Formula; Space group; Case; Functional; Remark; Transition level above valence band (+1/0) [eV]
SnO2; Pbca; O vacancy; ML-DD-RSH-CAM; further charges may be stable; 3.68
monoclinic O4Y2; C2/m; N_O center; ML-r2SCAN with HSE06 band edges; further charges may be stable; 2.12
rhombohedral CaO6Sc2Ti; R3; Li_i center; ML-DFT-HSE06; further charges may be stable; 4.27
hexagonal AlN; P63mc; v_N center; ML-r2SCAN with HSE06 band edges; further charges may be stable; 4.28
Pb2TiO5; Pbam; interstitial Pb; ML-r2SCAN with HSE06 band edges; further charges may be stable; 1.78
rhombohedral Cu4P10Sn; R3m; S_P center; ML-DFT-HSE06; further charges may be stable; 1.01
monoclinic K5RbTe3; C2/c; K_i center; ML-DFT-HSE06; further charges may be stable; 2.72
orthorhombic F4Pd; Fdd2; F_i center; ML-DFT-HSE06; further charges may be stable; 0.62
monoclinic AlAs6Ga3K6; C2; K_i center; ML-r2SCAN+rVV10 with HSE06 band edges; further charges may be stable; 1.53
tetragonal O4ScV; I41/a; Mo_V center; ML-r2SCAN with HSE06 band edges; further charges may be stable; 3.24
C13H11N3O5; P21; interstitial C; ML-DD-RSH-CAM; further charges may be stable; 1.98
monoclinic B3CdKO6; C2/c; K_i center; ML-r2SCAN with HSE06 band edges; further charges may be stable; 4.70
SrMg2P2; P-3m1; interstitial P; ML-DFT-HSE06; further charges may be stable; 1.07
Cu2InGaO4; P-3m1; Zn on In's site; ML-DD-RSH-CAM; further charges may be stable; 0.47
tetragonal CdGa3Mg2P3Se3; I4/mmm; Se_P center; ML-DFT-HSE06; further charges may be stable; 1.13
tetragonal MgN2Zr; I41/amd; Ti_Zr center; ML-DD-RSH-CAM; further charges may be stable; 0.01
HgS2; P-421m; F on S's site; ML-DFT-HSE06; further charges may be stable; 0.69
wurtzite-derived Zn2PN3; -; U on P's site; ML-r2SCAN with HSE06 band edges; further charges may be stable; 1.47
monoclinic AcCrO6Y; P21/m; H_i center; ML-DFT-HSE06; further charges may be stable; 1.76
rhombohedral InLuSe2; R-3m; v_Se center; ML-DD-RSH-CAM; further charges may be stable; 0.38
MnCd3S4; P-43m; Pr on Cd's site; ML-DD-RSH-CAM; "further charges may be stable; 4f levels left out"; 2.90
trigonal CsHoK2O8P2; P-3m1; F_O center; ML-DFT-HSE06; "further charges may be stable; 4f levels left out"; 4.53
trigonal GaLi2O4Sc; P-3m1; H_i center; ML-r2SCAN with HSE06 band edges; further charges may be stable; 4.33
orthorhombic perovskite BiInO3; Pna21; F_O center; ML-r2SCAN with HSE06 band edges; further charges may be stable; 3.35